ML-r²SCAN+U predicts that CoAlO3 (space group R-3c) has an electron mass (in the ab plane) of 1.6 m_e. ML-r²SCAN+SOC gives CsW3Te3Cl4 (space group P-1) a r2SCAN gap with the coupling of 0.9 eV.